CrZrNbO6 [P4_2nm] by ML-r2SCAN+U and HSE06 -> k²_max (thickness-shear mode) 0.8 %
BaSrZnSb2 [Cmc2_1] by ML-r2SCAN+rVV10 and r2SCAN -> k²_max (thickness-shear mode) 21.9 %
Cd5Te2Se2O [C2] by ML-r2SCAN+rVV10 and r2SCAN -> k²_max (thickness-shear mode) 3.1 %
PbCrF5 [P2_12_12_1] by ML-r2SCAN+U and HSE06 -> k²_max (thickness-shear mode) 0.7 %
LuYO2(O2) [Cm] by ML-r²SCAN -> k²_max (thickness-shear mode) 0.9 %
GaGe4As5 [P1] by ML-r2SCAN+rVV10 and r2SCAN -> k²_max (thickness-shear mode) 0.7 %
Sr3ZrCr2O9 [C2] by ML-r2SCAN+U and HSE06 -> k²_max (thickness-shear mode) 1.2 %
Be2TeO [Ima2] by ML-r²SCAN -> k²_max (thickness-shear mode) 3.3 %
V16CSe15 [Fmm2] by ML-r²SCAN -> k²_max (thickness-shear mode) 2.4 %
Al3Ga2Ag3Te3S6 [P3m1] by ML-r2SCAN+rVV10 and r2SCAN -> k²_max (thickness-shear mode) 1.9 %
Na2InGaTe2Se2 [C2] by ML-r2SCAN+rVV10 and r2SCAN -> k²_max (thickness-shear mode) 10.8 %
Zr3P4 [I-43d] by ML-r²SCAN -> k²_max (thickness-shear mode) 0.9 %
Sr2BiVO6 [Cmc2_1] by ML-r²SCAN -> k²_max (thickness-shear mode) 1.2 %
Ag2ZnSiTe4 [I-4] by ML-r2SCAN+rVV10 and r2SCAN -> k²_max (thickness-shear mode) 0.7 %
Ca4Mg3Be4ZnSb8 [P1] by ML-r2SCAN+rVV10 and r2SCAN -> k²_max (thickness-shear mode) 3.3 %
ZrGeTe3S [Cmc2_1] by ML-r2SCAN+rVV10 and r2SCAN -> k²_max (thickness-shear mode) 1.8 %
HfAlAgTeS3 [R3] by ML-r2SCAN+rVV10 and r2SCAN -> k²_max (thickness-shear mode) 3.1 %
Na10W2BrClO8 [P2_1] by ML-r²SCAN -> k²_max (thickness-shear mode) 1.4 %
FeV(As2O7)2 [P1] by ML-r2SCAN+U and HSE06 -> k²_max (thickness-shear mode) 1.7 %
GaO(NH2) [Pmm2] by ML-r2SCAN+rVV10 and r2SCAN -> k²_max (thickness-shear mode) 4.3 %
SrNiIrO6 [P312] by ML-r2SCAN+U and HSE06 -> k²_max (thickness-shear mode) 0.7 %
BiCaF5 [P1] by ML-r²SCAN -> k²_max (thickness-shear mode) 11.0 %
Sr3Dy4O9 [R32] by ML-r²SCAN -> k²_max (thickness-shear mode) 0.3 %
Cu2CdGeTe2S2 [C2] by ML-r²SCAN -> k²_max (thickness-shear mode) 0.3 %
Sr3Si6S9N4 [P3] by ML-r²SCAN -> k²_max (thickness-shear mode) 1.8 %
Sr4Ru2O9 [P321] by ML-r2SCAN and HSE06 -> k²_max (thickness-shear mode) 0.1 %
Sc11V3O24 [P1] by ML-r²SCAN -> k²_max (thickness-shear mode) 6.4 %
BiCuPtTe3 [P2_12_12_1] by ML-r²SCAN -> k²_max (thickness-shear mode) 0.6 %
LaCr3(BO3)4 [R32] by ML-r2SCAN+U and HSE06 -> k²_max (thickness-shear mode) 9.2 %
Ba4Cd3F14 [P-62m] by ML-r²SCAN -> k²_max (thickness-shear mode) 4.5 %
Cd2HgZn2Se5 [I-4m2] by ML-r2SCAN+rVV10 and r2SCAN -> k²_max (thickness-shear mode) 2.2 %
Gd9Mn3Al4GeTe22 [Pmn21] by ML-r2SCAN and HSE06 -> k²_max (thickness-shear mode) 0.7 %